crystal	method	remark	n-type Schottky barrier [eV]
TaSe2/Sb2Te3 monolayer junction	ML-r2SCAN+rVV10 with HSE06 band edges	this method failed a lab check	0.6